Surrogate-model predictions for materials that may not exist (not first-principles results).

With ML-PBEsol+U, we obtain for Rb3Ti2Ag3As2O14 (space group Cc) an intensity of the strongest IR band of 2418 km/mol.
Calculations on BaAg2NiF6 (space group P21/c) with ML-r2SCAN+U and HSE06 yield an intensity of the strongest IR band of 300 km/mol.